Estimated by a model fitted to DFT

Crystal	Symmetry	System	Functional	Remark	Result
tetragonal SrTiO3	-	nearest-neighbour configuration of a single C atom replacing Sr and substitutional As on the Sr site	ML-HSE06	shallow levels aren't counted	transition level above valence band (+6/+5) 0.2 eV
wurtzite GaN	-	1NN complex of an extra O atom between lattice sites with substitutional Si on the Ga site	ML-predicted HSE06	shallow levels aren't counted	+1/-1 charge-state transition energy above the VBM 2.28 eV
CaF2	Fm-3m	N_i defect paired with one Co atom in an interstitial position at nearest-neighbour distance	ML-estimated HSE06	shallow levels aren't counted	-1/-2 level, VBM-referenced 8.78 eV
wurtzite AlN	-	As replacing an Al atom next to Ga replacing a N atom	surrogate HSE06	shallow levels aren't counted	+6/+4 level, VBM-referenced 0.09 eV
rhombohedral LaAlO3	R-3c	complex of a N_O substitution and substitutional Zn on the Al sublattice	ML-estimated HSE06	shallow levels aren't counted	transition level above valence band (+2/0) 1.6 eV
C	Fd-3m	single Li atom replacing C and one P atom in place of a host C atom on neighbouring sites	surrogate HSE06	shallow levels aren't counted	+1/0 thermodynamic level (from VBM) 0.46 eV
bixbyite In2O3	-	C_O-Co_i pair	estimated HSE06	shallow levels aren't counted	+3/+1 charge-state transition energy above the VBM 2.08 eV
monoclinic ZrO2	P21/c	Mo on the Zr sublattice and the La_Zr substitutional defect side by side	surrogate HSE06	shallow levels aren't counted	+2/+1 thermodynamic level (from VBM) 0.41 eV